Properties predicted by machine learning for possibly hypothetical materials

[ML-HSE06 hybrid DFT] thallium cerium plutonium sulfide (Tl4CePu3S8) (No. 166): predicted bandgap = 2.29 eV
[ML-HSE06 hybrid DFT] Mg2ZnBN3 (P63/mmc): predicted bandgap = 2.08 eV
[ML-HSE06 hybrid DFT] CsInSb4 (C2): predicted bandgap = 1.29 eV
[ML-HSE06 hybrid DFT] C2Li10N2O12Se4Zn3 (C2/c): predicted bandgap = 4.03 eV
[ML-HSE06 hybrid DFT] barium indium telluride (BaIn2Te4) (No. 63): predicted bandgap = 0.33 eV
[ML-DD-RSH-CAM with spin-orbit coupling] K3TlSe2Br12 (No. 156): predicted bandgap = 2.95 eV
[ML-HSE06 hybrid DFT] intermetallic La3RhZn3 (No. 12): predicted bandgap = 0.00 eV
[ML-HSE06 hybrid DFT] silver cobalt tin telluride (Ag2CoSn2Te6) (No. 47): predicted bandgap = 0.00 eV
[ML-HSEsol] LiCaY3SiS4 (Cm): predicted bandgap = 0.43 eV
[ML-HSE06 hybrid DFT] lithium chromium vanadium oxide (Li2CrVO4) (No. 10): predicted bandgap = 2.69 eV
[ML-G0W0 with spin-orbit coupling] GaGeSiN (R3m): predicted bandgap = 0.71 eV
[ML-HSE06 hybrid DFT] ZrP2S7 (Ia-3d): predicted bandgap = 2.39 eV
[ML-HSE06 hybrid DFT] thulium titanium oxide (Tm2TiO5) (No. 63) (remark: 4f levels left out): predicted bandgap = 4.93 eV
[ML-HSE06 hybrid DFT] calcium copper oxide (Ca3CuO4) (No. 31): predicted bandgap = 3.27 eV
[ML-HSE06 hybrid DFT] Rh2UO6 (P42/mnm): predicted bandgap = 2.09 eV
[ML-GW (G0W0 from r²SCAN)] rubidium lithium scandium selenide (RbLiSc2Se4) (No. 164): predicted bandgap = 2.80 eV
[ML-HSE06 hybrid DFT] barium lanthanum tantalum oxide (BaLaTaO5) (No. 14): predicted bandgap = 5.02 eV
[ML-HSE06+D3] LiBTe2 (No. 122): predicted bandgap = 1.97 eV
[ML-HSE06 hybrid DFT] scandium indium oxide (ScIn7O12) (No. 148): predicted bandgap = 3.18 eV
[ML-HSE06 hybrid DFT] Ag2Mn3C8 (C2/m): predicted bandgap = 0.00 eV
[ML-HSE06 hybrid DFT] Zr2Ta3W (R-3m): predicted bandgap = 0.00 eV
[ML-HSE06 hybrid DFT] CePo2Sb3Se3S (Cmce): predicted bandgap = 0.33 eV
[ML-HSE06 hybrid DFT] gadolinium nickel chloride (Gd2Ni2Cl) (No. 194): predicted bandgap = 0.00 eV
[ML-HSEsol] Cs16Ag7Bi8AlAt48 (No. 225): predicted bandgap = 1.19 eV
[ML-HSE06 hybrid DFT] copper magnesium titanium sulfide (CuMgTiS3) (No. 11): predicted bandgap = 1.08 eV
[ML-HSE06 hybrid DFT] aluminum gallium nickel germanide (AlGa3Ni2Ge10) (No. 11): predicted bandgap = 0.00 eV
[ML-HSE06 hybrid DFT] lithium aluminate (No. 122): predicted bandgap = 6.83 eV
[ML-DD-r²SCANH with spin-orbit coupling] ZnBeSi2N4 (No. 82): predicted bandgap = 5.60 eV
[ML-HSE06 hybrid DFT] Cs3RbLu4Al3TlSe14 (No. 2): predicted bandgap = 1.78 eV
[ML-HSE06 hybrid DFT] RbAsPbBr6Cl2 (No. 15): predicted bandgap = 3.07 eV
[ML-GW (G0W0 from r²SCAN)] SrV2O2F8 (No. 177): predicted bandgap = 7.87 eV
[ML-HSE06 hybrid DFT] Ga3SbSe3 (R3m): predicted bandgap = 1.06 eV